# Output of a DFT surrogate (not first-principles results)

We ran an ML model of a dielectric-dependent hybrid + SOC on KTa0.25Nb0.75O3/Ba0.5Sr0.5Zr0.25Sn0.75O3 on AgNbO3(001) (remark: this method failed a lab check) and found that its valence band offset ΔEv (positive if lower in Ba₀.₅Sr₀.₅Zr₀.₂₅Sn₀.₇₅O₃) is 0.4 eV.

When a Na₀.₅Ag₀.₅NbO₃/KTaO₃ heterostructure on a (001) SrTiO₃ substrate is calculated with an ML model of a dielectric-dependent hybrid + SOC (remark: this method failed a lab check), the valence band offset ΔEv (positive if lower in KTaO₃) is 1.0 eV.

When a PbHf₀.₂₅Ti₀.₇₅O₃/LaLuO₃ heterostructure on a (001) Ba₀.₅Ca₀.₅SnO₃ substrate is calculated with an ML model of a dielectric-dependent hybrid + SOC (remark: this method failed a lab check), the valence band offset ΔEv (positive if lower in LaLuO₃) is 0.5 eV.

When a β-Al₀.₇₅In₀.₂₅GaO₃/β-Al₀.₇₅In₀.₅Ga₀.₇₅O₃ heterostructure on a (2̄01) β-Ga₂O₃ substrate is calculated with an ML model of a dielectric-dependent hybrid + SOC (remark: this method failed a lab check), the valence band offset ΔEv (positive if lower in β-Al₀.₇₅In₀.₅Ga₀.₇₅O₃) is -0.3 eV.

When a PbSnO₃/YInO₃ heterostructure on a (001) PbSnO₃ substrate is calculated with an ML model of a dielectric-dependent hybrid + SOC (remark: this method failed a lab check), the valence band offset ΔEv (positive if lower in YInO₃) is 0.5 eV.

We ran an ML model of a dielectric-dependent hybrid + SOC on a BaTi₀.₅Ge₀.₅O₃/La₀.₅Bi₀.₅Ga₀.₂₅Sc₀.₇₅O₃ heterostructure on a (001) PbTiO₃ substrate (remark: this method failed a lab check) and found that its valence band offset ΔEv (positive if lower in La₀.₅Bi₀.₅Ga₀.₂₅Sc₀.₇₅O₃) is -1.0 eV.

When β-Al0.75Ga1.25O3/β-Al1.25In0.25Ga0.5O3 on β-Al1.5In0.5O3(−201) is calculated with an ML model of a dielectric-dependent hybrid + SOC (remark: this method failed a lab check), the valence band offset ΔEv (positive if lower in β-Al₁.₂₅In₀.₂₅Ga₀.₅O₃) is 0.0 eV.

We ran an ML model of a dielectric-dependent hybrid + SOC on a Sr₀.₅Pb₀.₅HfO₃/Ba₀.₅Sr₀.₅Zr₀.₇₅Sn₀.₂₅O₃ heterostructure on a (001) BaTiO₃ substrate (remark: this method failed a lab check) and found that its valence band offset ΔEv (positive if lower in Ba₀.₅Sr₀.₅Zr₀.₇₅Sn₀.₂₅O₃) is 1.3 eV.

When NaTa0.25Nb0.75O3/SrTi0.75Ge0.25O3 on KTaO3(001) is calculated with an ML model of a dielectric-dependent hybrid + SOC (remark: this method failed a lab check), the valence band offset ΔEv (positive if lower in SrTi₀.₇₅Ge₀.₂₅O₃) is -0.1 eV.

We ran an ML model of a dielectric-dependent hybrid + SOC on a LaGaO₃/AgNbO₃ heterostructure on a (001) Ba₀.₅Pb₀.₅TiO₃ substrate (remark: this method failed a lab check) and found that its valence band offset ΔEv (positive if lower in AgNbO₃) is -0.8 eV.

We ran an ML model of a dielectric-dependent hybrid + SOC on a β-AlIn₀.₅Ga₀.₅O₃/β-(Al₀.₇₅In₀.₂₅)₂O₃ heterostructure on a (010) β-Ga₂O₃ substrate (remark: this method failed a lab check) and found that its valence band offset ΔEv (positive if lower in β-Al₁.₅In₀.₅O₃) is 0.2 eV.

We ran an ML model of a dielectric-dependent hybrid + SOC on a β-Al₁.₅In₀.₂₅Ga₀.₂₅O₃/β-Al₀.₇₅In₀.₂₅GaO₃ heterostructure on a (001) β-Ga₂O₃ substrate (remark: this method failed a lab check) and found that its valence band offset ΔEv (positive if lower in β-Al₀.₇₅In₀.₂₅GaO₃) is -0.3 eV.